fcc Cu(100)/trigonal SiO$_{2}$(10-10); ML-r2SCAN+rVV10 (remark: this method failed a lab check); work of separation: 2.05 J m⁻²
CrSi2-type NbGe$_{2}$(0001)/rhombohedral ZnSnF$_{6}$(11-20); ML-r2SCAN+rVV10 (remark: this method failed a lab check); work of separation: 1.05 J m⁻²
cubic TiW(100) [bcc (100)]/SnSe(100) (Pnma); ML-r2SCAN+rVV10 (remark: this method failed a lab check); work of separation: 2.43 J m⁻²
orthorhombic GeS(100)/monoclinic SrBiO$_{3}$(010); ML-r2SCAN+rVV10 (remark: this method failed a lab check); work of separation: 0.87 J m⁻²
I41/amd YSi2(103) on P-3m1 CaMg2As2(0001); ML-r2SCAN+rVV10 (remark: this method failed a lab check); work of separation: 0.84 J m⁻²
Fm-3m LiBr(100) on Fm-3m RaF2(110); ML-r2SCAN+rVV10 (remark: this method failed a lab check); work of separation: 0.48 J m⁻²
orthorhombic YBO$_{3}$(100)/orthorhombic perovskite GdGaO$_{3}$(100); ML-r2SCAN+rVV10 (remark: this method failed a lab check); work of separation: 1.93 J m⁻²
orthorhombic NaAlF$_{4}$(010)/tetragonal AlInP$_{2}$(001) [zincblende (100)]; ML-r2SCAN+rVV10 (remark: this method failed a lab check); work of separation: 0.38 J m⁻²
I4/mcm Nb5Ge3(110) on Fm-3m La(111); ML-r2SCAN+rVV10 (remark: this method failed a lab check); work of separation: 2.84 J m⁻²
P63mc CdS(11-20) on Pnma YCuS2(001), fit 2; ML-r2SCAN+rVV10 (remark: this method failed a lab check); work of separation: 0.49 J m⁻²
cubic TaN(100)/Ag$_{3}$AsSe$_{4}$(110) (Pmn2$_{1}$); ML-r2SCAN+rVV10 (remark: this method failed a lab check); work of separation: 1.64 J m⁻²
P63/mmc PtSn(10-11) on Pm-3m CsPbCl3(100); ML-r2SCAN+rVV10 (remark: this method failed a lab check); work of separation: 0.70 J m⁻²
tetragonal HgI$_{2}$(001)/rhombohedral Bi$_{2}$Se$_{3}$(0001); ML-r2SCAN+rVV10 (remark: this method failed a lab check); work of separation: 0.20 J m⁻²
rhombohedral Al$_{2}$O$_{3}$(01-12)/monoclinic BiVO$_{4}$(11-1), coincidence cell 2; ML-r2SCAN+rVV10 (remark: this method failed a lab check); work of separation: 1.09 J m⁻²
hexagonal Tm(10-10)/monoclinic TaAs$_{2}$(20-1), coincidence cell 3; ML-r2SCAN+rVV10 (remark: this method failed a lab check); work of separation: 3.41 J m⁻²
L12 TmIn$_{3}$(100)/orthorhombic perovskite BaTiO$_{3}$(010); ML-r2SCAN+rVV10 (remark: this method failed a lab check); work of separation: 1.75 J m⁻²
Pm-3m YZn(110) on Fm-3m TiC(100); ML-r2SCAN+rVV10 (remark: this method failed a lab check); work of separation: 2.50 J m⁻²
tetragonal Bi$_{2}$O$_{2}$Te(103)/TiO$_{2}$(101) (P4$_{2}$/mnm); ML-r2SCAN+rVV10 (remark: this method failed a lab check); work of separation: 0.79 J m⁻²
fcc Cu(111)/scheelite-type CaZnF$_{4}$(112); ML-r2SCAN+rVV10 (remark: this method failed a lab check); work of separation: 0.68 J m⁻²
chalcopyrite CuBS$_{2}$(103)/hexagonal BeO(10-10); ML-r2SCAN+rVV10 (remark: this method failed a lab check); work of separation: 0.48 J m⁻²
Fm-3m Cu(100) on P21/c Bi2O3(010); ML-r2SCAN+rVV10 (remark: this method failed a lab check); work of separation: 0.82 J m⁻²
orthorhombic As$_{2}$SO$_{6}$(001)/orthorhombic Rb$_{2}$S$_{3}$(010); ML-r2SCAN+rVV10 (remark: this method failed a lab check); work of separation: 0.37 J m⁻²
cubic SrF$_{2}$(111)/hexagonal TaB$_{2}$(10-12); ML-r2SCAN+rVV10 (remark: this method failed a lab check); work of separation: 1.09 J m⁻²
Pm-3m PrHg(111) on Fd-3m LaNi2(110); ML-r2SCAN+rVV10 (remark: this method failed a lab check); work of separation: 2.39 J m⁻²